Rough figures, taken from calculations and perturbed at random

- Hf1 O2 (space group Pca2₁), Ti-H pair (Ti_Hf–Hᵢ): approximate HSE06 hybrid DFT binding energy (positive if they attract) (Ti_Hf(-1) + H_i(+1) → Ti_Hf–H_i(0)) 0.21 eV